All values below are estimates from a machine-learned model of what the named method would give, not calculations or measurements. Some random noise has been added.

The E_b for neutral pair from neutral constituents (energy cost of separating the pair) obtained with estimated HSE06 for the (Al_i + Mg_Cd) complex in cadmium(II) telluride is 0.8 eV.
With the estimated r²SCAN functional, the energy of segregation (dopant at the optimal interface site minus dopant in the semiconductor) for a single zirconium interstitial at the interface of amorphous Tb2O3 on Si (100) (remark: an idealized interface; a learned potential made the glass) works out to -2.6 eV.
Q: What is the estimated HSE06 binding energy (positive if they attract) (between neutral defects) for the complex formed by W in an interstitial position and a Be substitutional in C (Fd-3m)? A: 7.6 eV.
Estimated HSE06 puts the pairwise binding energy for monolayer WSe2 containing molybdenum on the W sublattice and the V_W defect as nearest neighbours (remark: all defects neutral) at 0.47 eV.
Our estimated HSE06 estimate of the binding energy (positive if they attract) (between neutral defects) for Al in an interstitial position adjacent to Ni in an interstitial position in zinc blende CdTe is 1.7 eV.
Q: What is the estimated HSE06 complex binding energy (sum of the two neutral formation energies minus that of the neutral pair) for the 1NN complex of a single tungsten atom replacing Mo with the Mo monovacancy in monolayer MoSe2? A: 0.8 eV.
As for one indium atom in place of a host Si atom placed at the Ni3Ge-on-Si (110) interface (remark: an idealized interface), the bulk-to-interface segregation energy with estimated r²SCAN comes out at about -1.5 eV.
Modelling RuAl (110) on MoB2 (10-14) with 7.5 atoms of fluorine per square nanometre between them (remark: not checked against measurements) with estimated r²SCAN, one finds that the work of separation is 1.0 J m⁻².
With the estimated HSE06 functional, the binding energy (positive if they attract) (between neutral defects) for Cu on Ge's site next to La on Ge's site in zinc-blende SiGe (F-43m, an ordered alloy) works out to 1.4 eV.
Applied to an overlayer of Cu (001) on ZrO2-terminated BaZrO3 (001) with chlorine at an areal density of 4.5 nm^-2 at the buried interface (remark: this method failed a lab check: a work of adhesion's change between two substrates), estimated r2SCAN+rVV10 gives the work of separation as 0.6 J m⁻².
Modelling WSi2 on SiGe (100) with an interstitial ruthenium atom at the interface (remark: an idealized interface) with estimated r²SCAN, one finds that the interfacial dopant segregation energy is -2.3 eV.
